These calculated values have been blurred a little, so none is exact

Compound	Symmetry	Case	Functional	Remark	Result
monoclinic HfO2	-	C on O's site next to Sr on Hf's site	approximate HSE06	-	energy lowering upon pairing, C_O(0) + Sr_Hf(-2) → C_O–Sr_Hf(-2) 0.92 eV
baddeleyite (ZrO2)	-	Si substituting for Zr with a vacancy on the O sublattice as its nearest neighbour	approximate HSE06	-	equilibrium binding energy at mid-gap 0.72 eV
HfZrO4	Pc	Si substituting for Hf in the first coordination shell of the Hf monovacancy, an ordered alloy	approximate HSE06	the host may rearrange around Si_Hf–v_Hf(-1); Si_Hf–v_Hf(-4) may not be converged	location of ε(-1/-4) above the valence band edge 2.44 eV
alpha-Al2O3	-	Hf on Al's site next to N on O's site	approximate HSE06	-	binding energy evaluated at mid-gap 1.04 eV
4H-SiC	P6<sub>3</sub>mc, hexagonal	vanadium replacing Si complexed with H at an interstitial site	approximate HSE06	-	binding energy E<sub>b</sub> (positive if bound) for (vanadium<sub>Si</sub>–H<sub>i</sub>)<sup>-</sup> formed from vanadium<sub>Si</sub><sup>0</sup> + H<sub>i</sub><sup>-</sup> 0.89 eV
hexagonal La2O3	-	Hf on the La site next to substitutional Zr on the La sublattice	approximate HSE06	-	binding energy (positive if they attract) (Fermi level at mid-gap) 0.48 eV
monoclinic Ga2O3	-	In in place of one Ga atom next to an O interstitial	approximate HSE06	the host may rearrange around In_Ga–O_i(+2)	transition level below conduction band (+2/+1) 3.13 eV
crystalline InGaZnO4, with Ga and Zn ordered in rows	-	nearest-neighbor pair of Sn substituting for In and substitutional Al on the Ga sublattice	approximate HSE06	-	stabilization energy of the pair in Al_Ga(0) + Sn_In(+1) → Al_Ga–Sn_In(+1) -0.07 eV